Surrogate-model predictions

P-31m Ta2N(0001) on Fm-3m Co2MnSi(111); estimated r2SCAN+rVV10; ideal work of separation: 5.22 J m⁻²
Sn (100)/Al2SiO5 (001) (andalusite structure) stack; estimated r2SCAN+rVV10 (remark: this method failed a lab check: a work of adhesion's change between two substrates); ideal work of separation: 0.55 J m⁻²
I4mm Pb2ZrTiO6(100) [perovskite (110)] on R-3m NaInS2(10-14); estimated r2SCAN+rVV10; ideal work of separation: 0.76 J m⁻²
cubic Mo3Ge (110) on a face-centered cubic Pt (110) substrate; estimated r2SCAN+rVV10; ideal work of separation: 6.33 J m⁻²
orthorhombic Pd3B (010) on an orthorhombic Hf3AlN (001) substrate; estimated r2SCAN+rVV10; ideal work of separation: 3.93 J m⁻²
trigonal Ni2In3 (0001) on a rhombohedral Sb2Te3 (0001) substrate; estimated r2SCAN+rVV10 (remark: this method failed a lab check: work of separation); ideal work of separation: 0.76 J m⁻²
cubic GeTe (100) on a sulvanite-type Cu3TaTe4 (100) substrate; estimated r2SCAN+rVV10; ideal work of separation: 0.66 J m⁻²
hexagonal PtSn (10-11) on a tetragonal Ba2ZnN2 (101) substrate; estimated r2SCAN+rVV10 (remark: this method failed a lab check: work of separation); ideal work of separation: 1.71 J m⁻²
tetragonal Y2BiO2 (101) on a polar orthorhombic ZrO2 (100) substrate; estimated r2SCAN+rVV10 (remark: this method failed a lab check: work of separation); ideal work of separation: 1.79 J m⁻²
orthorhombic MgB4 (101) on a hexagonal BeO (11-20) substrate; estimated r2SCAN+rVV10; ideal work of separation: 1.44 J m⁻²
L12 TmIn3 (110) on a L12 VRh3 (110) substrate; estimated r2SCAN+rVV10; ideal work of separation: 3.94 J m⁻²
cubic LaMg2 (110) on a SiC (110) (F-43m) substrate; estimated r2SCAN+rVV10 (remark: this method failed a lab check: work of separation); ideal work of separation: 3.02 J m⁻²
orthorhombic ScGe2 (010) on a rutile-type RuO2 (100) substrate; estimated r2SCAN+rVV10; ideal work of separation: 3.78 J m⁻²
hexagonal Pt2B (10-10) on a tetragonal CuInSe2 (103) substrate; estimated r2SCAN+rVV10 (remark: this method failed a lab check: work of separation); ideal work of separation: 1.62 J m⁻²
P6/mmm ZrB2(0001) on Fm-3m Pb(111); estimated r2SCAN+rVV10; ideal work of separation: 2.5 J m⁻²
Li(110) on Ta-ended Ta2N(10−11) (ε-Fe2N structure); estimated r2SCAN+rVV10 (remark: this method has passed no lab check, and failed one on pairs that react); ideal work of separation: 2.55 J m⁻²
cubic KMgF3 (100) on a tetragonal BiOCl (001) substrate; estimated r2SCAN+rVV10; ideal work of separation: 0.39 J m⁻²
Pm-3m TmMg(100) on Fm-3m HfB12(111); estimated r2SCAN+rVV10; ideal work of separation: 4.52 J m⁻²
Pm-3m LaPd3(111) on Fm-3m CoSi2(111); estimated r2SCAN+rVV10; ideal work of separation: 2.65 J m⁻²
orthorhombic ThS2 (100) on a NaCl-type KH (100) substrate; estimated r2SCAN+rVV10; ideal work of separation: 0.29 J m⁻²
hexagonal Tc (10-10) on a hcp Er (10-11) substrate; estimated r2SCAN+rVV10; ideal work of separation: 3.79 J m⁻²
cubic ZnS (110) on a cubic Na2S (110) substrate; estimated r2SCAN+rVV10; ideal work of separation: 0.62 J m⁻²
bct In (001) on a tetragonal TaTe4 (110) substrate; estimated r2SCAN+rVV10; ideal work of separation: 0.59 J m⁻²
face-centered cubic Rh (111) on a rhombohedral ScBO3 (10-11) substrate; estimated r2SCAN+rVV10 (remark: this method failed a lab check: work of separation); ideal work of separation: 0.83 J m⁻²